ZnB9N [R-3m, no. 166], zinc vacancy (Vac_Zn) diffusion, ion charge: 2, path: the easiest
functional: ML-r2SCAN on a learned potential's paths
diffusion energy barrier: 0.79 eV

Fe6BAs2 [P-62m, no. 189], iron vacancy (Vac_Fe) diffusion, path: the easiest
functional: ML-r2SCAN on a learned potential's paths
diffusion energy barrier: 1.17 eV

ZnRh5Mg2B2 [P4/mbm, no. 127], migration of the rhodium interstitial, path: the easiest
functional: ML-r2SCAN on a learned potential's paths
diffusion energy barrier: 0.23 eV

NbAlCa2O6 [R3, no. 146], migration of the aluminum interstitial, ion charge: 2, path: the easiest
functional: ML-r2SCAN on a learned potential's paths
diffusion energy barrier: 1.49 eV